Surrogate-model predictions for possibly hypothetical materials

With ML-r²SCAN+rVV10, we obtain for ML MoSSe (S side down)/titanium nitride (110) a rigid work of separation of 1.40 J/m^2.
With ML-r²SCAN, we obtain for Al7LaPd5 (Imm2) a ΔHf of -0.80 eV/atom.
With an ML model of a dielectric-dependent hybrid + SOC, we obtain for the Sr0.5Pb0.5TiO3/BaHf0.75Ge0.25O3 heterojunction, coherently strained to (001)-oriented NaNbO3 (remark: this method failed a lab check) a valence band step from the second layer to the first layer of 1.41 eV.
Calculations on the (3 3 1) surface plane of Cr2MoZr (F-43m) with ML-r²SCAN yield a surface energy σ of 2.15 J/m^2.
Calculations on P-3m1 magnesium iodide (0001) covered by P4mm lead titanate (100) with ML-r²SCAN+rVV10 with HSE06 band edges yield a valence band step from the substrate to the film of 0.90 eV.
Calculations on double-layer CdBr(OH) with ML-r²SCAN+rVV10 (remark: this method failed a lab check) yield a reversible work of separation per unit interface area of 0.279 J/m^2.
Calculations on Sr2KCuTe2H2 (Cmmm) with ML-r²SCAN yield an electron effective mass m* of 0.54 m_e.
With ML-r²SCAN, we obtain for F4Li2Zn (Imma) (remark: without LO-TO splitting) a highest Γ-point phonon frequency of 540 1/cm.